Learned estimates of DFT results for known or invented materials (not simulated directly)

Formula, Space group, System, Method, Result
CsTe2O6, Fd-3m, -, ML-DFT-r2SCAN, Young's modulus 165 GPa
hexagonal Lu₃Ge₂Au₃, P-62m, -, ML-DFT-r2SCAN, interband ε2 (1 eV) 23.1
Sr6Bi2AsSe3, C2/m, -, ML-r2SCAN+rVV10, reflectance (550 nm) 22.4 %
SbB3O6, P4/mmm, -, ML-r2SCAN+U+rVV10 and r2SCAN+U, hole polaron binding 281 meV
Mn2CuNi, P4/mmm, -, ML-DFT-r2SCAN, resistivity times mean free path 11.2 ×10⁻¹⁶ Ω m²
tetragonal Mg₂Pd₄Al₃Si, P-4m2, -, ML-DFT-r2SCAN, resistivity times mean free path along worst axis 19.2 ×10⁻¹⁶ Ω m²
orthorhombic LaScGe₂, Pnma, -, ML-DFT-r2SCAN, interband ε2 (2 eV) 15.8
tetragonal Pd₁₂Pt₃Zn, P4/mmm, -, ML-DFT-r2SCAN, interband ε2 (1 eV) 49.0
monoclinic CaAuZn₁₁, C2/m, -, ML-DFT-r2SCAN, Young's modulus 101 GPa
tetragonal Bi₄SnSe₃, I4/mmm, -, ML-DFT-r2SCAN, interband ε2 (1.5 eV) 31.3
tetragonal BaAl₂Te₄, I4/m, -, ML-r2SCAN+rVV10 shifted to the HSE06 gap, refractive index at long wavelengths 2.58
NaZnAlS3, Pmn21, "neutral Al vacancy, Al-rich", ML-DFT-r2SCAN, change of net moment 0.99 μB